Machine-learning estimates, not calculations

{"formula": "α-Al2O3", "case": "substitutional La on the Al site with Cd substituting for Al as its nearest neighbour", "xc": "ML-HSE06", "remark": "shallow levels aren't counted", "transition level above valence band (+1/0) [eV]": 0.75}